compound; space group; case; theory; result
Sc₄OAl₃; #166; (0001)-oriented surface; ML-r2SCAN; work function 3.66 eV
Mn₂BaP₂; #139; -; ML-PBEsol+U; electronic permittivity 11.9